According to ML-r2SCAN, Nb2Fe2Mo2PdRh12 [P4/mmm, no. 123] has a reflectance (633 nm) of 68 %.